Output of a DFT surrogate for possibly hypothetical materials (not simulated directly):

[ML-r²SCAN+rVV10 with HSE06 band edges] tetragonal BaTiO3(100)/mullite-type Bi2Al4O9(100): valence offset (film less substrate) = -0.31 eV
[ML-DFT-r2SCAN] non-crystalline silicon magnesium titanium oxynitride (Mg/(Si+Mg+Ti) = 0.43, Ti/(Si+Mg+Ti) = 0.12, N/(N+O) = 0.31) (remark: a learned potential made the glass): formation energy = -2.35 eV/atom
[ML-DFT-r2SCAN] TlCaCsSi5O12 (space group No. 2): formation energy = -2.89 eV/atom
[ML-DFT-r2SCAN] Y6Pt (space group Pnma): predicted band gap = 0.00 eV
[ML-DFT-HSE06] KH2AsO4 (space group No. 43): electronic permittivity = 2.34
[ML-r²SCAN+rVV10] MgLaAsSe(001) surface (space group No. 59): ionization potential = 4.84 eV
[ML-DFT-r2SCAN] Au(Hf) alloy at 800 K: free energy of segregation to grain boundaries = -0.16 eV
[ML-r²SCAN+rVV10] ordered Sn2SbAs1.75P0.25 (space group No. 63): bulk modulus = 48.1 GPa
[ML-r²SCAN+rVV10 with HSE06 band edges] CdS (space group No. 62), cadmium-site indium (In_Cd) (remark: further charges may be stable): transition level above valence band (+1/0) = 2.03 eV
[ML-r²SCAN+rVV10] non-crystalline Cu0.16Si0.4O0.09H0.35 (mass density 2.191 g cm⁻³) (remark: a learned potential made the glass): Young's modulus = 80 GPa
[ML-DFT-r2SCAN] crystalline Mo3WN4 on amorphous HfO2 (remark: a learned potential made the glass; this method failed a lab check): effective work function = 4.30 eV
[ML-DFT-r2SCAN] CaGeF6 (space group No. 225): electronic permittivity = 1.86